Machine-learning estimates, not calculations

{"compound": "monoclinic HfO2", "space_group": "P21/c", "system": "1NN complex of the Si_Hf substitutional defect with the Re-on-Hf substitution", "method": "ML-HSE06", "binding energy evaluated at the conduction band's bottom [eV]": -0.64}